Task: estimate the ML-r2SCAN result for GdRhP(100) [No. 62].
Answer: work function Φ 2.4 eV

Task: estimate the ML-r2SCAN result for Mn2CuSb3(001) [No. 115].
Answer: work function Φ 4.8 eV